Machine-learning estimates, not calculations

## Fm-3m rubidium iodide (100) covered by Cmc2_1 Ca3Ti2O7(100)
ML-estimated r²SCAN+rVV10 results
work of separation: 0.4 J m⁻²

## scandium(0001)/polar orthorhombic hafnia-type zirconia(110) interface
ML-estimated r²SCAN+rVV10 results
remark: this method failed a lab check: a work of adhesion's change between two substrates
work of separation: 2.4 J m⁻²

## P6/mmm aluminum diboride (0001) covered by Pnma Pd3B(001)
ML-estimated r²SCAN+rVV10 results
work of separation: 3.8 J m⁻²

## Pm-3m LaMg(110) on Fm-3m Ir(111)
ML-estimated r²SCAN+rVV10 results
work of separation: 4 J m⁻²

## P6/mmm YGa2(0001) on P42/nmc ZrO2(001)
ML-estimated r²SCAN+rVV10 results
remark: this method failed a lab check: work of separation
work of separation: 2.2 J m⁻²

## Pm-3m MgPd(110) covered by Pm-3m TiTc(111)
ML-estimated r²SCAN+rVV10 results
work of separation: 2.8 J m⁻²

## F-43m ScNiBi(110) on I-42d AgGaTe2(110)
ML-estimated r²SCAN+rVV10 results
work of separation: 1.6 J m⁻²

## Pmmn Cu3Al(021) covered by Fm-3m erbium arsenide (100)
ML-estimated r²SCAN+rVV10 results
work of separation: 1.9 J m⁻²

## F-43m ZnSe(110) on Cmc21 ZrGeTe4(010)
ML-estimated r²SCAN+rVV10 results
work of separation: 0.3 J m⁻²

## Pnma barium hydride (100) covered by Fm-3m copper(100)
ML-estimated r²SCAN+rVV10 results
remark: this method failed a lab check: work of separation
work of separation: 1.5 J m⁻²

## R-3m Ge4As2Te7(0001) covered by P6_3/mmc niobium diselenide (0001)
ML-estimated r²SCAN+rVV10 results
remark: this method failed a lab check: work of separation
work of separation: 0.4 J m⁻²

## I4/m Hf5Te4(100) on Pm-3m RuAl(111)
ML-estimated r²SCAN+rVV10 results
work of separation: 3.5 J m⁻²

## F-43m beryllium telluride (100) covered by I-42m copper tungsten sulfide (001)
ML-estimated r²SCAN+rVV10 results
work of separation: 0.5 J m⁻²

## Fd-3m YPt2(100) covered by Fm-3m zirconium dodecaboride (100)
ML-estimated r²SCAN+rVV10 results
work of separation: 3.8 J m⁻²

## Pnma bismuth trifluoride (010) covered by P2_13 PtAl(100)
ML-estimated r²SCAN+rVV10 results
remark: this method failed a lab check: work of separation
work of separation: 1.1 J m⁻²

## C2/c bismuth dioxide (100) covered by Pm-3m tetrairon nitride (110)
ML-estimated r²SCAN+rVV10 results
remark: this method failed a lab check: work of separation
work of separation: 2.8 J m⁻²

## P6/mmm ZrB2(0001) on Pm-3m Cu3Au(110)
ML-estimated r²SCAN+rVV10 results
work of separation: 3.7 J m⁻²

## I4_1md niobium arsenide (103) covered by Cmc2_1 tungsten diphosphide (010)
ML-estimated r²SCAN+rVV10 results
work of separation: 1.2 J m⁻²

## I-4 CZTS(001) covered by Ibam silicon disulfide (010)
ML-estimated r²SCAN+rVV10 results
work of separation: 0.4 J m⁻²

## Im-3m chromium(100) covered by P6_3/mmc vanadium aluminum carbide (0001)
ML-estimated r²SCAN+rVV10 results
work of separation: 4.1 J m⁻²

## Fd-3m LaNi2(100) covered by Fd-3m LiGa(111)
ML-estimated r²SCAN+rVV10 results
work of separation: 1.8 J m⁻²

## P-3m1 BaMg2P2(0001) covered by R-3m arsenic(0001)
ML-estimated r²SCAN+rVV10 results
remark: this method failed a lab check: work of separation
work of separation: 0.5 J m⁻²

## C2/m HgCdO2(100) covered by P6_3mc cadmium sulfide (10-10)
ML-estimated r²SCAN+rVV10 results
work of separation: 0.6 J m⁻²

## Im-3m tungsten(111) covered by Pm-3m YbIn(100)
ML-estimated r²SCAN+rVV10 results
work of separation: 3.4 J m⁻²